Throughout this document, values are a machine-learned model's estimates of what the named functional would produce, not calculations or measurements. Some random noise has been added.

In this work, the binding energy of the complex for neutral pair from neutral constituents (isolated defects minus complex) for a vacancy of Hf next to Ag on Si's site in HfSiO4 (I41/amd) at the ML-estimated HSE level is 2.17 eV.
We consider a single Bi atom replacing Si placed at the Tm (hcp)-on-SiGe(001) interface (remark: an idealized interface), for which the ML-estimated r²SCAN interface segregation energy is about -1.3 eV.
Based on ML-estimated r²SCAN+rVV10, the work of separation (relaxed separated slabs minus the joined interface, per unit area, with the impurity on its preferred side) for the Pt₃Sn(111)/CaF₂(111) (fluorite structure) interface with Cl at 1 monolayer coverage (remark: this method failed a lab check: a work of adhesion's change between two substrates) is estimated at about 0.35 J/m2.
We consider Au on Si(110) with substitutional Be on the Si site at the interface (remark: an idealized interface), for which the ML-estimated r²SCAN segregation energy (best interface site versus semiconductor bulk, negative values favour pile-up) is -1.2 eV.
This section concerns an overlayer of K(110) on TiSi(001) (FeB structure) with S at 2.57 monolayer coverage at the buried interface (remark: this method has passed no lab check, and failed one on pairs that react), whose relaxed separation work (lower of the values for leaving the impurity on the film or on the substrate) in ML-estimated r²SCAN+rVV10 is 1.81 J/m2.
The relaxed work of separation (impurity left on the energetically preferred surface) for Pt(001) on LiNbO₃(112̄0) (lithium niobate structure) with Zr at 0.45 monolayer coverage where the two meet (remark: not checked against measurements), according to ML-estimated r²SCAN, is 1.5 J/m2.
Here the binding energy (energy released when two neutral defects form a neutral pair) for the 1NN complex of Bi at a site normally held by Se with a single Au atom replacing Mo in 1L-MoSe₂ is given by ML-estimated HSE as 1.53 eV.
Note on a substitutional Ta impurity at the Al site adjacent to a substitutional Mg impurity at the Al site in aluminum arsenide (AlAs): E_bind (neutral defects, positive means attraction) with ML-estimated HSE is 2.16 eV.
In the case of the Pt(001)/PtCoO₂(112̄0) (delafossite structure) interface after the addition of B at an areal density of 13.9 nm^-2 (remark: not checked against measurements), the work of separation after relaxation from ML-estimated r²SCAN is 2.33 J/m2.
In ML-estimated r²SCAN, the segregation energy (energy change on moving the dopant from inside the semiconductor to its most stable interface site) associated with the As-on-Ge substitution at the interface between Mo₃Si (A15) and Ge(001) (remark: an idealized interface) is about -1.27 eV.
Entry for the complex formed by a Mn atom occupying a Si lattice site and a Ta atom occupying a Ge lattice site (Mn_Si–Ta_Ge) in zinc-blende SiGe (F-43m, an ordered alloy): ML-estimated HSE binding energy of the complex for neutral pair from neutral constituents (positive means attraction) = about 2.50 eV.
Question: For a Cu interstitial defect next to a Ni interstitial defect in zinc-blende SiGe (F4̄3m, cubic, atomically ordered alloy), what is the binding energy Eb (positive means attraction) for neutral pair from neutral constituents in ML-estimated HSE? Answer: 0.87 eV.
This section concerns a dopant-vacancy complex of composition SeZn3V in diamond cubic Si (Fd-3m) (remark: all defects neutral), whose total binding energy in ML-estimated HSE is about 8.5 eV.
Using ML-estimated r²SCAN, we find that the bulk-to-interface segregation energy for a single Nb interstitial at the interface of ZrSi₂ on Ge(111) (remark: an idealized interface) is -2.7 eV.
